{"formula": "Nd6NpO12", "sg": "R-3", "xc": "ML-HSE06", "remark": "4f levels left out", "predicted bandgap energy [eV]": 3.94}
{"formula": "MgHf2O5", "sg": "Cmcm", "xc": "ML-HSE06", "predicted bandgap energy [eV]": 6.56}
{"formula": "TiSnIrO6", "sg": "P4_2nm", "xc": "ML-HSE06", "predicted bandgap energy [eV]": 1.54}
{"formula": "Mn2Sb3Se8", "sg": "C2/c", "xc": "ML-HSE06", "predicted bandgap energy [eV]": 0.06}
{"formula": "Ra2La2MgTi3O12", "sg": "R-3m", "xc": "ML-HSE06", "predicted bandgap energy [eV]": 3.84}
{"formula": "Nb2Se9", "sg": "C2/c", "xc": "ML-G0W0 with spin-orbit coupling", "predicted bandgap energy [eV]": 1.54}
{"formula": "Na2AlIO6", "sg": "R3", "xc": "ML-HSE06", "predicted bandgap energy [eV]": 4.65}
{"formula": "BaSb2Te4", "sg": "Pnma", "xc": "ML-HSE06", "predicted bandgap energy [eV]": 0.81}
{"formula": "K4BaBr6", "sg": "R-3c", "xc": "ML-HSE06", "predicted bandgap energy [eV]": 5.58}
{"formula": "Sr2Fe9GeF24", "sg": "C2/m", "xc": "ML-HSE06", "predicted bandgap energy [eV]": 3.13}
{"formula": "InSi3MoAuS8", "sg": "Pnma", "xc": "ML-HSE06", "predicted bandgap energy [eV]": 1.94}
{"formula": "Ag3PTeO3", "sg": "R3c", "xc": "ML-HSE06", "predicted bandgap energy [eV]": 1.74}
{"formula": "La6MgO4(AsO4)4", "sg": "P-1", "xc": "ML-HSE06", "predicted bandgap energy [eV]": 5.52}
{"formula": "CaAu2O4", "sg": "I4_1/a", "xc": "ML-DD-r²SCANH with spin-orbit coupling", "predicted bandgap energy [eV]": 3.71}
{"formula": "Hf3Cu3Sn3Au", "sg": "R3c", "xc": "ML-HSE06", "predicted bandgap energy [eV]": 0.00}
{"formula": "TmTh2Ni2AgSi3", "sg": "Cm", "xc": "ML-HSE06", "remark": "4f levels left out", "predicted bandgap energy [eV]": 0.00}
{"formula": "Rb2YZn3F12", "sg": "R-3m", "xc": "ML-HSE06", "predicted bandgap energy [eV]": 0.00}
{"formula": "SiH4Se", "sg": "Amm2", "xc": "ML-HSE06", "predicted bandgap energy [eV]": 4.27}
{"formula": "Eu3GdV4O16", "sg": "C222", "xc": "ML-HSE06", "predicted bandgap energy [eV]": 3.41}
{"formula": "SrSmAl3O7", "sg": "Cmm2", "xc": "ML-DD-RSH-CAM with spin-orbit coupling", "remark": "4f levels left out", "predicted bandgap energy [eV]": 7.99}
{"formula": "N3Te3I3", "sg": "R-3", "xc": "ML-HSE06+D3", "predicted bandgap energy [eV]": 1.66}
{"formula": "CeSn2As3Se3", "sg": "C2/m", "xc": "an ML model of an optimally tuned hybrid with spin-orbit coupling", "predicted bandgap energy [eV]": 0.53}
{"formula": "Na3U3HfS8", "sg": "R-3m", "xc": "ML-HSE06", "predicted bandgap energy [eV]": 0.20}
{"formula": "CsKO", "sg": "R3m", "xc": "ML-HSE06", "predicted bandgap energy [eV]": 2.63}
{"formula": "Ti3GeO8", "sg": "Cmmm", "xc": "ML-GW (G0W0 from r²SCAN)", "predicted bandgap energy [eV]": 3.24}
{"formula": "PbAl2Ti2O8", "sg": "P-3", "xc": "ML-GW (G0W0 from r²SCAN)", "predicted bandgap energy [eV]": 6.43}
{"formula": "BaTa6Fe2N4", "sg": "P2_1/m", "xc": "ML-HSE06", "predicted bandgap energy [eV]": 0.00}
{"formula": "RbTlBr4", "sg": "I4_1/a", "xc": "ML-HSE06", "predicted bandgap energy [eV]": 2.90}
{"formula": "La6SiO5", "sg": "C2/m", "xc": "ML-HSE06", "predicted bandgap energy [eV]": 0.00}
{"formula": "NaCoRhF6", "sg": "P312", "xc": "ML-HSE06", "predicted bandgap energy [eV]": 4.15}
{"formula": "NiNb3O8", "sg": "P1", "xc": "ML-HSE06", "predicted bandgap energy [eV]": 1.00}
{"formula": "Mg3Ga2Cu4Au24", "sg": "P2/m", "xc": "ML-HSE06", "predicted bandgap energy [eV]": 0.00}